Compound & Space group & System & Theory & Remark & Result \\
\hline
Ge$_{0.55}$Se$_{0.14}$S$_{0.31}$ glass & - & - & ML-r2SCAN+rVV10 & a learned potential made the glass & density 4.16 g/cm³ \\
ThVN$_{2}$ & Pnma, No. 62 & (110) facet & ML-DFT (r2SCAN) & - & surface energy 1.70 J/m² \\
CrRu$_{2}$Ni & I$\bar{4}$m2, No. 119 & - & ML-DFT (r2SCAN) & - & plasma frequency 4.83 eV \\
NbPd2Re3 & P4/mmm & - & ML-DFT (r2SCAN) & - & estimated band gap 0.00 eV \\